Machine-learning estimates, not calculations

* Cu$_{3}$Au(100) [Pm$\bar{3}$m]/Ti$_{3}$InN(100) [Pm$\bar{3}$m]: surrogate r2SCAN+rVV10 work of separation 3.1 J/m²
* TaN(10$\bar{1}$0) [P$\bar{6}$m2]/Ra(110) [Im$\bar{3}$m]: surrogate r2SCAN+rVV10 work of separation 1.6 J/m²
* film of Mo(110) on Ti-terminated 211 MAX-type Ti$_{2}$GaC(0001): surrogate r2SCAN+rVV10 (remark: this method has passed no lab check, and failed one on pairs that react) work of separation 5 J/m²
* P(010) [Cmce]/Ga$_{2}$AsP(112) [P$\bar{4}$m2] [zincblende (110)]: surrogate r2SCAN+rVV10 work of separation 0.3 J/m²
* CuMnAs(100) [P4/nmm]/Ho(10$\bar{1}$1) [P6$_{3}$/mmc]: surrogate r2SCAN+rVV10 work of separation 2.8 J/m²
* I41/a SrZnF4(001) on Pnma CaSnO3(100): surrogate r2SCAN+rVV10 work of separation 1.4 J/m²
* Ibam Ba2ZnSb2(110) on C2/c PrNbO4(22-1): surrogate r2SCAN+rVV10 work of separation 0.7 J/m²
* Pb(111) on ReO3(110) (rhenium trioxide structure): surrogate r2SCAN+rVV10 (remark: this method has passed no lab check, and failed one on pairs that react) work of separation 0.5 J/m²
* Cr(100) [Im$\bar{3}$m]/HfB$_{2}$(11$\bar{2}$0) [P6/mmm]: surrogate r2SCAN+rVV10 work of separation 4.2 J/m²
* TiGa$_{3}$(001) [I4/mmm]/SrTe(100) [Fm$\bar{3}$m]: surrogate r2SCAN+rVV10 (remark: this method failed a lab check: work of separation) work of separation 0.7 J/m²
* PrHg(111) [Pm$\bar{3}$m]/ScRh$_{3}$(110) [Pm$\bar{3}$m]: surrogate r2SCAN+rVV10 work of separation 3.5 J/m²
* ZnTe(110) [F$\bar{4}$3m]/NaRhO$_{2}$(10$\bar{1}$4) [R$\bar{3}$m]: surrogate r2SCAN+rVV10 work of separation 1 J/m²
* Pb(111) [Fm$\bar{3}$m]/PdCu$_{3}$(111) [Pm$\bar{3}$m]: surrogate r2SCAN+rVV10 work of separation 2.1 J/m²
* LiPb(11$\bar{2}$0) [R$\bar{3}$m]/Mo$_{3}$B$_{2}$(110) [P4/mbm]: surrogate r2SCAN+rVV10 work of separation 2.4 J/m²
* La$_{4}$Ti$_{3}$O$_{12}$(10$\bar{1}$4) [R$\bar{3}$]/B$_{6}$O(01$\bar{1}$2) [R$\bar{3}$m]: surrogate r2SCAN+rVV10 work of separation 1.8 J/m²
* Imm2 Cu2SnTe3(010) on Pm-3m SmRh(100): surrogate r2SCAN+rVV10 work of separation 2.2 J/m²
* TiAl(001) [P4/mmm]/Nb$_{3}$B$_{2}$(111) [P4/mbm]: surrogate r2SCAN+rVV10 work of separation 5.1 J/m²
* PdHg(110) [P4/mmm]/ZnSnAs$_{2}$(110) [I$\bar{4}$2d]: surrogate r2SCAN+rVV10 (remark: this method failed a lab check: work of separation) work of separation 1.2 J/m²
* SrHg(100) [Pm$\bar{3}$m]/Lu(10$\bar{1}$0) [P6$_{3}$/mmc]: surrogate r2SCAN+rVV10 work of separation 2.1 J/m²
* SrTl(110) [Pm$\bar{3}$m]/Sn(101) [I4$_{1}$/amd]: surrogate r2SCAN+rVV10 work of separation 1.3 J/m²
* NdPt$_{2}$(100) [Fd$\bar{3}$m]/Ir(111) [Fm$\bar{3}$m]: surrogate r2SCAN+rVV10 work of separation 3.8 J/m²
* AgYTe$_{2}$(001) [P$\bar{4}$2$_{1}$m]/CdO(100) [Fm$\bar{3}$m]: surrogate r2SCAN+rVV10 work of separation 0.9 J/m²
* Sc$_{5}$Si$_{3}$(0001) [P6$_{3}$/mcm]/NiSb(0001) [P6$_{3}$/mmc]: surrogate r2SCAN+rVV10 work of separation 3.3 J/m²
* film of TiN(001) on wurtzite-type AlN(10$\bar{1}$0): surrogate r2SCAN+rVV10 (remark: this method failed its lab check) work of separation 1.6 J/m²
* TaAs$_{2}$(20$\bar{1}$) [C2/m]/InSe(0001) [P6$_{3}$/mmc]: surrogate r2SCAN+rVV10 (remark: this method failed a lab check: work of separation) work of separation 0.3 J/m²
* RuO$_{2}$(100) [P4$_{2}$/mnm]/CaF$_{2}$(110) [Fm$\bar{3}$m]: surrogate r2SCAN+rVV10 (remark: this method failed a lab check: work of separation) work of separation 0.7 J/m²
* RbBr(100) [Fm$\bar{3}$m]/AgYTe$_{2}$(001) [P$\bar{4}$2$_{1}$m]: surrogate r2SCAN+rVV10 work of separation 0.4 J/m²
* MoP(10$\bar{1}$1) [P$\bar{6}$m2]/Mo$_{3}$B$_{2}$(201) [P4/mbm]: surrogate r2SCAN+rVV10 work of separation 3.9 J/m²
* NbRu(110) [P4/mmm]/Ca$_{4}$Bi$_{2}$O(001) [I4/mmm]: surrogate r2SCAN+rVV10 (remark: this method failed a lab check: work of separation) work of separation 1.6 J/m²
* TiO(001) [C2/m]/La(0001) [P6$_{3}$/mmc]: surrogate r2SCAN+rVV10 work of separation 2.2 J/m²
* Pd$_{7}$Se$_{2}$(001) [P2$_{1}$/c]/Ir(100) [Fm$\bar{3}$m]: surrogate r2SCAN+rVV10 work of separation 3.6 J/m²
* Ti$_{3}$Se$_{4}$(10$\bar{1}$0) [P6$_{3}$/m]/K$_{2}$SnCl$_{6}$(110) [Fm$\bar{3}$m]: surrogate r2SCAN+rVV10 (remark: this method failed a lab check: work of separation) work of separation 1.3 J/m²